ML-r2SCAN+rVV10 predicts that MnIn4Co2NiC8N4 (space group C2/c) has a hole effective mass along [001] of 0.93 mₑ.
ML-r²SCAN gives Cs4TcSCl3O15 (space group P21/m, #11) a hole effective mass along [001] of 44 mₑ.
ML-r2SCAN+rVV10 gives TlGaSe2 (space group I4/mcm) a hole effective mass along [001] of 1.69 mₑ.
ML-r²SCAN gives AlVO4 (space group Cmcm) a hole effective mass along [001] of 2.20 mₑ.
ML-r2SCAN+rVV10 gives NaInGeSe4 (space group P21) a hole effective mass along [001] of 1.43 mₑ.
ML-r2SCAN+rVV10 predicts that NaPbBiSe3 (space group Imm2, #44) has a hole effective mass along [001] of 0.41 mₑ.
ML-r2SCAN+rVV10 predicts that Ag3NbS4 (space group Pmn21) has a hole effective mass along [001] of 1.54 mₑ.
ML-r2SCAN+rVV10 predicts that AlZn3CdC4N9 (space group P-1, #2) has a hole effective mass along [001] of 2.01 mₑ.
ML-r2SCAN+rVV10 gives AuInSe2 (space group P42/m, #84) a hole effective mass along [001] of 0.59 mₑ.
ML-r²SCAN predicts that Li3Y3ZrSe8 (space group R-3m, #166) has a hole effective mass along [001] of 1.28 mₑ.
ML-r2SCAN+U predicts that Tl3MoCl7 (space group R3m, #160) has a hole effective mass along [001] of 3.5 mₑ.
ML-r2SCAN+U gives SrBiEuTiSe6 (space group R3) a hole effective mass along [001] of 1.75 mₑ.
ML-r2SCAN+rVV10 gives C10H4Br4N2O2 (space group C2/c, #15) a hole effective mass along [001] of 2.64 mₑ.
ML-r²SCAN gives Y4MgTiO9 (space group Cm, #8) a hole effective mass along [001] of 4.2 mₑ.
ML-r2SCAN+rVV10 predicts that ZnH32C14Br2N14O14 (space group P-1, #2) has a hole effective mass along [001] of 5.3 mₑ.
ML-r²SCAN gives SiTa3(AsO4)6 (space group R3, #146) a hole effective mass along [001] of 6.1 mₑ.
ML-r²SCAN gives Cu2FeGaS4 (space group P21, #4) a hole effective mass along [001] of 2.00 mₑ.
ML-r2SCAN+rVV10 gives SrCaO2 (space group P1, #1) a hole effective mass along [001] of 3.1 mₑ.
ML-r2SCAN+rVV10 gives NaAgPb2Cl6 (space group R3, #146) a hole effective mass along [001] of 4.8 mₑ.
ML-r²SCAN gives CaCe2Se2F4 (space group I4/mmm, #139) a hole effective mass along [001] of 15.5 mₑ.
ML-r²SCAN gives Ba2Cd2YCu3O8 (space group P2221, #17) a hole effective mass along [001] of 2.43 mₑ.
ML-r2SCAN+rVV10 predicts that Li3Tl3MgBr8 (space group R-3m, #166) has a hole effective mass along [001] of 0.95 mₑ.
ML-r2SCAN+rVV10 gives RbLiMnTe2 (space group P3m1, #156) a hole effective mass along [001] of 3.3 mₑ.
ML-r²SCAN gives Ba2PdO4 (space group Pbam, #55) a hole effective mass along [001] of 1.34 mₑ.
ML-r²SCAN predicts that KNa2AlO3 (space group Pnma, #62) has a hole effective mass along [001] of 7.7 mₑ.
ML-r²SCAN gives Ra2AcAsO6 (space group R-3, #148) a hole effective mass along [001] of 3.2 mₑ.
ML-r²SCAN gives SrGe2O2N2 (space group Pbcn) a hole effective mass along [001] of 2.17 mₑ.
ML-r²SCAN gives Ho3LuHf4Br4O12 (space group P21/c, #14) a hole effective mass along [001] of 3.5 mₑ.
ML-r2SCAN+rVV10 predicts that Zr2AtI5 (space group Amm2, #38) has a hole effective mass along [001] of 2.13 mₑ.
ML-r²SCAN predicts that Ca7Hf(BO3)6 (space group R-3, #148) has a hole effective mass along [001] of 6.7 mₑ.
ML-r2SCAN+U predicts that CrHfTaO6 (space group P42nm) has a hole effective mass along [001] of 12.5 mₑ.
ML-r²SCAN gives NdNaS2 (space group Pnma, #62) a hole effective mass along [001] of 1.63 mₑ.